Machine-learning estimates, not calculations

estimated HSE06 gives C on Sb's site next to O on Sb's site in zinc-blende GaSb [F-43m] a charge-neutral pair binding energy of 0.69 eV.
ML-HSE06 gives As on In's site next to Ti on In's site in crystalline InGaZnO4, with Ga and Zn ordered in rows a binding energy associated with As_In(0) + Ti_In(+1) → As_In–Ti_In(+1) of 0.18 eV.
ML-predicted HSE06 predicts that the nearest-neighbour pair of the Cl-on-P substitution and an extra Li atom between lattice sites in zinc-blende InP [F-43m] has a binding energy (positive if they attract) (Cl_P(+2) + Li_i(+1) → Cl_P–Li_i(+3)) of -0.69 eV.
estimated HSE06 gives the Ba_Hf-Se_O complex in m-HfO2 a binding energy of the neutral pair of 2.68 eV.
ML-HSE06 gives C on O's site next to Hf on La's site in hexagonal La2O3 [P-3m1] a binding energy (attraction positive) for C_O(-2) + Hf_La(-1) → C_O–Hf_La(-3) of 0.38 eV.
ML-HSE06 gives iron in place of one gallium atom next to rhenium at a gallium site in β-Ga2O3 a binding energy for Fe_Ga(0) + Re_Ga(+3) → Fe_Ga–Re_Ga(+3) of 0.06 eV.
ML-estimated HSE06 gives a complex of B at a Si site and a Be_Hf substitution in hafnon, HfSiO4 a fixed-charge binding energy for B_Si(0) + Be_Hf(0) → B_Si–Be_Hf(0) of 1.51 eV.
estimated HSE06 predicts that lutetium substituting for gallium beside cadmium replacing a gallium atom in zinc-blende GaAs has a binding energy of the complex formed via Cd_Ga(-1) + Lu_Ga(0) + h⁺ → Cd_Ga–Lu_Ga(0) of 0.09 eV.
ML-HSE06 predicts that the nearest-neighbour configuration of C at a site normally held by O and Ca substituting for La in rhombohedral LaAlO3 has a binding energy (positive if they attract) (C_O(-2) + Ca_La(-1) → C_O–Ca_La(-3)) of -0.37 eV.
estimated HSE06 predicts that Cl on N's site next to Mg on B's site in bulk hexagonal BN has a complex binding energy with E_F at the conduction band's bottom of 1.3 eV.
ML-estimated HSE06 gives a complex of Ag in place of one Ga atom and C substituting for N in wurtzite GaN a neutral binding energy of 1.14 eV.
estimated HSE06 predicts that Si on O's site next to Zn on In's site in bixbyite In2O3 [Ia-3] has a binding energy in the neutral charge state of 2.98 eV.
ML-predicted HSE06 gives Ge on the Si site paired with interstitial Ni in 4H-SiC a binding energy (positive if they attract) (Fermi level at mid-gap) of 0.08 eV.
ML-HSE06 predicts that a nearest-neighbor pair of a vacant germanium site and beryllium in place of one germanium atom in hexagonal GeO2 has an equilibrium binding energy at the conduction band's bottom of -3.04 eV.
estimated HSE06 predicts that Li at an interstitial site directly beside Sr substituting for Ge in diamond-cubic Ge [Fd-3m] has a binding energy (positive if they attract) (Sr_Ge(-2) + Li_i(+1) → Sr_Ge–Li_i(-1)) of 0.81 eV.
ML-predicted HSE06 gives Mo on Al's site next to interstitial Mn in theta-Al2O3 a binding energy (positive if they attract) (Mo_Al(+3) + Mn_i(+3) → Mo_Al–Mn_i(+6)) of -3.36 eV.
ML-HSE06 gives the nearest-neighbour configuration of a single S atom replacing O and Mg on the Ti sublattice in rutile TiO2 [P42/mnm] a binding energy (positive if they attract) (Mg_Ti(-2) + S_O(+2) → Mg_Ti–S_O(0)) of 0.42 eV.
ML-HSE06 predicts that the Al_Hf-As_O complex in Hf0.5Zr0.5O2 in hafnia's polar orthorhombic form, with Hf and Zr in alternate (001) planes has a defect-pair binding energy for Al_Hf(-1) + As_O(+3) → Al_Hf–As_O(+2) of 2.44 eV.
ML-HSE06 gives Al on Mg's site next to Cu on Mg's site in rock-salt MgO a binding energy (positive if they attract) (Al_Mg(+1) + Cu_Mg(-1) → Al_Mg–Cu_Mg(0)) of 0.52 eV.
surrogate HSE06 gives Sn on Al's site next to interstitial H in wurtzite AlN an energy lowering upon pairing, Sn_Al(+1) + H_i(-1) → Sn_Al–H_i(0) of 1.08 eV.
surrogate HSE06 predicts that the As_O-Ga_Sr complex in antiferrodistortive SrTiO3 has a complex binding energy, As_O(-1) + Ga_Sr(-1) → As_O–Ga_Sr(-2) of 0.65 eV.
ML-predicted HSE06 gives an extra Li atom between lattice sites paired with P on the N sublattice at nearest-neighbour distance in β-Si3N4 a stabilization energy of the pair in P_N(0) + Li_i(-1) → P_N–Li_i(-1) of 1.07 eV.
ML-predicted HSE06 predicts that a complex of a single Si atom replacing Sn and Zr on the Sn sublattice at nearest-neighbour separation in rutile SnO2 [P42/mnm] has a complex binding energy for total charge +1 of 0.34 eV.
surrogate HSE06 predicts that Al on C's site next to interstitial Ni in C [Fd-3m] has a pair binding energy (Al_C(-1) + Ni_i(0) → Al_C–Ni_i(-1)) of 0.63 eV.
estimated HSE06 predicts that one H atom in an interstitial position as a nearest neighbour of Mn on the Sc sublattice in bixbyite Sc2O3 has a binding energy of the neutral pair of 3.15 eV.
ML-predicted HSE06 predicts that the first-neighbour pair formed by Hf at a site normally held by Cu and the Cl interstitial in cuprite Cu2O has an energy released by the reaction Hf_Cu(+1) + Cl_i(-1) → Hf_Cu–Cl_i(0) of 1.07 eV.
ML-predicted HSE06 gives a complex of Cl on the O sublattice and one B atom in place of a host Zr atom at nearest-neighbour separation in monoclinic ZrO2 [P21/c] a Fermi-level-dependent binding energy at mid-gap of 2.13 eV.
estimated HSE06 gives substitutional sodium on the gallium sublattice next to a Se_As substitution in In0.5Ga0.5As, with In and Ga in alternate (001) planes (the real alloy is mostly random) a stabilization energy of the pair in Na_Ga(-2) + Se_As(+1) → Na_Ga–Se_As(-1) of 1.02 eV.
ML-predicted HSE06 gives a Nb atom occupying a Mo site next to a Si_Mo substitution in molybdenite (MoS2) [P63/mmc] a complex binding energy for total charge -3 of -0.86 eV.
ML-predicted HSE06 predicts that the Ag_Si-Mg_Zr pair in ZrSiO4 [I41/amd] has a binding energy (positive if they attract) (between neutral defects) of 1.33 eV.
estimated HSE06 predicts that a Si interstitial beside an extra, interstitial Mn atom in Si-I has a stabilization energy of the pair in Mn_i(0) + Si_i(-1) → Mn_i–Si_i(-1) of 2.33 eV.
ML-estimated HSE06 gives a complex of F on the O sublattice and one Mn atom in an interstitial position at nearest-neighbour separation in zincite (ZnO) a binding energy, neutral complex from neutral partners of 0.11 eV.